# Predictions of a model fitted to DFT for possibly hypothetical materials (not simulated directly)

We ran ML-HSE06 with spin–orbit coupling on the InP0.75As0.25/InP0.875As0.125 heterojunction, strained to In0.375Al0.625As (001) and found that its estimated band gap of InAs0.25P0.75 is 1.10 eV.

We ran ML-DFT (r2SCAN) on CdRu3Au3O in C2/m, no. 12 and found that its V/N is 15.2 Å³ per atom.